Estimated by a model fitted to DFT

ML-estimated r2SCAN+rVV10 gives a tetragonal Y2BiO2(103)/orthorhombic Ir3Si4(100) stack a work of separation of 1.9 J/m². ML-estimated r2SCAN+rVV10 gives Pna21 BeSiN2(010) on R-3c AlF3(11-20) a work of separation of 1.5 J/m². ML-estimated r2SCAN+rVV10 predicts that P-3m1 Ti2O(10-10) on Pnma Sn2S3(001) (remark: this method failed a lab check: work of separation) has a work of separation of 3.64 J/m². ML-estimated r2SCAN+rVV10 gives Fm-3m Ac(111) on Pm-3m Ca3SnO(110) (remark: this method failed a lab check: work of separation) a work of separation of 0.98 J/m². ML-estimated r2SCAN+rVV10 predicts that a cubic Pd3Sn(100)/cubic Co(100) stack has a work of separation of 3.64 J/m². ML-estimated r2SCAN+rVV10 predicts that a hexagonal Tb(0001)/cubic PrN(100) stack (remark: this method failed a lab check: work of separation) has a work of separation of 2.06 J/m². ML-estimated r2SCAN+rVV10 predicts that Pm-3m YZn(111) on Fm-3m ScS(100) has a work of separation of 1.29 J/m². ML-estimated r2SCAN+rVV10 predicts that a tetragonal Cu2ZnGeS4(110)/cubic Cs2GeF6(110) stack has a work of separation of 0.21 J/m². ML-estimated r2SCAN+rVV10 predicts that a tetragonal Nb4N5(100)/hexagonal ScTe(10-10) stack has a work of separation of 1.14 J/m². ML-estimated r2SCAN+rVV10 predicts that Pnma Ni2Si(101) on Fm-3m Na2O(110) (remark: this method failed a lab check: work of separation) has a work of separation of 1.9 J/m². ML-estimated r2SCAN+rVV10 predicts that a hexagonal Mo2GaC(10-10)/tetragonal Ba2PbO4(110) stack (remark: this method failed a lab check: work of separation) has a work of separation of 1.85 J/m². ML-estimated r2SCAN+rVV10 gives a tetragonal Pt2Si(100)/tetragonal ThCl4(001) stack (remark: this method failed a lab check: work of separation) a work of separation of 0.51 J/m².